Estimated by a model fitted to DFT

1. diamond cubic Si (Fd-3m, cubic), platinum on a lattice site complexed with interstitial cobalt: estimated DFT-HSE06 (remark: shallow levels aren't counted) donor ionization energy (0/+) 0.66 eV
2. HfZrO4 (Pc, monoclinic), oxygen-site sulfur complexed with interstitial cobalt, an ordered alloy: ML-DFT-HSE06 E_bind for S_O^4+ + Co_i^4+ -> (S_O-Co_i)^8+ (positive means attraction) -1.77 eV
3. beta-Ga2O3 (C2/m), S on O's site next to interstitial Cl: estimated DFT-HSE06 E_bind for neutral pair from neutral constituents (positive means attraction) 0.18 eV
4. monoclinic ZrO2, oxygen-site nitrogen complexed with zirconium-site tungsten: ML-predicted DFT-HSE06 E_bind for N_O^2+ + W_Zr^2+ -> (N_O-W_Zr)^4+ (positive means attraction) -0.43 eV